# Values estimated by a neural network for known or invented materials (not first-principles results)

compound; space group; functional; effective mass of holes [m0]
Sr2SiSe4; P4/n; ML-r2SCAN+rVV10; 1.2
Sr16H26Ni2O4V2; P-1, #2; ML-r2SCAN+rVV10; 12
MnTaTiO6; Fdd2, #43; ML-r2SCAN+U; 3.2
Cs8PrIn3O10; Cmc21; ML-r²SCAN; 11
Ra2V2O7; C2/m; ML-r²SCAN; 3.2
Zr2Pt2AlBi; I-42d, #122; ML-r²SCAN; 1.5
CaSnGeO5; C2/c, #15; ML-r²SCAN; 3.1
V6Zn2NiS12O6; Pnma, #62; ML-r2SCAN+U; 3
BaMg2ZrTiO7; I4/mmm; ML-r²SCAN; 1.8
CaAl12O19; P63mc; ML-r²SCAN; 2.7
Li12O4ICl3; Im-3m, #229; ML-r²SCAN; 2.8
Cu3SeP7; P21/m; ML-r²SCAN; 0.7